# Machine-learning estimates (not simulated directly)

V4SiSe4S4 [F-43m, #216], temp. 300 K by ML-r²SCAN => isotopically pure lattice thermal conductivity 6.9 W/(m K)
Cs2TiGe3O9 [P63/m], temperature: 300 by ML-r²SCAN => mean lattice thermal conductivity with one isotope of each element at 300 K by the Boltzmann equation in r2SCAN 1.86 W/(m K)
FrAcSiO4 [P212121, #19], temperature: 300 by ML-r²SCAN => mean lattice thermal conductivity with one isotope of each element at 300 K by the Boltzmann equation in r2SCAN 1.19 W/(m K)
Sr6LaMg3Sn3N11 [Cc, #9], temp. 300 K by ML-r²SCAN => isotopically pure lattice thermal conductivity 1.78 W/(m K)
Na2SiO3 [Pnma, #62] by ML-r²SCAN => mean lattice thermal conductivity with one isotope of each element at 300 K by the Boltzmann equation in r2SCAN 3.8 W/(m K)
Cs2WO4 [Pnma, #62], temp. 300 K by ML-r²SCAN => isotopically pure lattice thermal conductivity 0.52 W/(m K)
PrP3ClO4 [P3, #143], temp. 300 K by ML-r²SCAN+rVV10 => isotopically pure lattice thermal conductivity 1.95 W/(m K)
Na9CoGe6O18 [R3c], at 300 K by ML-r²SCAN => isotopically pure lattice thermal conductivity 1.97 W/(m K)
TlBa2Br5 [P21/c, #14], temp. 300 K by ML-r²SCAN+rVV10 => isotopically pure lattice thermal conductivity 0.45 W/(m K)
Cs2Li2PbO4 [C2/m], temperature: 300 by ML-r²SCAN => mean lattice thermal conductivity with one isotope of each element at 300 K by the Boltzmann equation in r2SCAN 1.76 W/(m K)
CuB4AlSe8 [F-43m, #216], temp. 300 K by ML-r²SCAN => isotopically pure lattice thermal conductivity 7.4 W/(m K)
MgInAlTe4 [I-4, #82] by ML-r²SCAN => mean lattice thermal conductivity with one isotope of each element at 300 K by the Boltzmann equation in r2SCAN 3.8 W/(m K)